Within ML-r2SCAN with HSE06 band edges, the point defect Mgᵢ in Mg₂Ge [Fm3̄m, No. 225] (remark: further charges may be stable) is found to have a (1+/0) charge transition level above the VBM of 0.47 eV.

Within ML-r2SCAN+rVV10, 1L-GeS contacted by Pt (110) is found to have an energy per unit area to separate the interface into unrelaxed slabs of 3.66 J m⁻².

Within ML-r2SCAN+rVV10, a-Bi₄₁Ga₃₈Te₂₁ (remark: a learned potential made the glass) is found to have a formation energy E_f of -0.02 eV atom⁻¹.

a β-Al₀.₇₅In₀.₅Ga₀.₇₅O₃/β-Al₁.₂₅In₀.₅Ga₀.₂₅O₃ heterostructure on a (2̄01) β-Ga₂O₃ substrate was studied in an ML model of a dielectric-dependent hybrid + spin-orbit coupling (remark: this method failed a lab check), where its conduction band offset of β-Al₁.₂₅In₀.₅Ga₀.₂₅O₃ with respect to β-Al₀.₇₅In₀.₅Ga₀.₇₅O₃ equals 0.43 eV.